Surrogate-model predictions

estimated HSE06 run on θ-Al2O3 in C2/m, complex of Lu substituting for Al and Sc replacing an Al atom (remark: shallow levels aren't counted) finished: energy of the +1/0 transition above the valence band top = 0.31 eV
surrogate HSE06 run on rutile SnO2 in P42/mnm, nearest-neighbor pair of a H_i interstitial and a Cr atom at an interstitial site (remark: shallow levels aren't counted) finished: +2/+1 level relative to the VBM = 2.03 eV
estimated HSE06 run on rhombohedral LaAlO3 in R-3c, single Ni interstitial and the Si_Al substitutional defect on neighbouring sites (remark: shallow levels aren't counted) finished: transition level above valence band (+2/+1) = 3.29 eV
ML-predicted HSE06 run on InGaZnO4 in P2/m, Zn monovacancy and one As atom in place of a host Ga atom side by side, an ordered alloy (remark: shallow levels aren't counted) finished: thermodynamic +2/+1 level above the valence band = 0.5 eV
ML-predicted HSE06 run on beta-Si3N4 in P63/m, zinc substituting for silicon paired with a nitrogen atom at an interstitial site (remark: shallow levels aren't counted) finished: energy of the -3/-5 transition above the valence band top = 4.62 eV
surrogate HSE06 run on diamond, Cu_C-N_i complex (remark: shallow levels aren't counted) finished: (-1/-2) level measured from the valence band maximum = 4.11 eV
ML-predicted HSE06 run on zinc-blende GaP in F-43m, Sc_Ga-Mn_i complex (remark: shallow levels aren't counted) finished: energy of the 0/-1 transition above the valence band top = 2.22 eV
ML-HSE06 run on wurtzite AlN, Ti replacing an Al atom next to interstitial H (remark: shallow levels aren't counted) finished: ε(+2/0) − E_V = 2.3 eV
ML-predicted HSE06 run on Hf0.5Zr0.5O2 in hafnia's polar orthorhombic form, with Hf and Zr in alternate (001) planes, Ti_Zr-Y_Hf complex (remark: shallow levels aren't counted) finished: (-2/-3) level measured from the valence band maximum = 5.33 eV
ML-HSE06 run on wurtzite GaN, F_N substitutional defect in the first coordination shell of one Hf atom in place of a host Ga atom (remark: shallow levels aren't counted) finished: +3/+1 level, VBM-referenced = 1.89 eV
ML-estimated HSE06 run on monoclinic ZrO2, substitutional W on the Zr site immediately neighbouring C substituting for O (remark: shallow levels aren't counted) finished: ε(+8/+6) above the valence band maximum = 1.77 eV
estimated HSE06 run on C-type Sc2O3, C on the Sc sublattice paired with the Y-on-Sc substitution at nearest-neighbour distance (remark: shallow levels aren't counted) finished: location of ε(+1/-1) above the valence band edge = 4.22 eV
surrogate HSE06 run on α-quartz SiO2 in P3221, No. 154, F on the O site neighboring an interstitial vanadium atom (remark: shallow levels aren't counted) finished: trap level Et − Ev (-/2-) = 7.52 eV
estimated HSE06 run on ZrSiO4 in I41/amd, P on the Si site next to an extra, interstitial Fe atom (remark: shallow levels aren't counted) finished: thermodynamic charge transition level (+4/+3) from the valence band = 0.88 eV
estimated HSE06 run on wurtzite BeO, interstitial C atom paired with F at a site normally held by O at nearest-neighbour distance (remark: shallow levels aren't counted) finished: transition level for +3/+2 relative to the VBM = 2.3 eV
ML-predicted HSE06 run on tetragonal SrTiO3 in I4/mcm, B on Sr's site next to Ga on Sr's site (remark: shallow levels aren't counted) finished: +3/+2 thermodynamic level (from VBM) = 0.33 eV